Formula & Symmetry & System & Method & Surface energy [J/m²] \\
\hline
TeOF$_{2}$ & Pca2$_{1}$ & (1 0 1) surface & ML-r2SCAN+rVV10 & 0.34 \\